Surrogate-model predictions (not calculations)

[ML-HSE06] Zn2VN3 (Cmc2_1), N vacancy (Vac(N)) (remark: further charges may be stable): charge-state transition level (1+/0) referenced to the VBM = 1.67 eV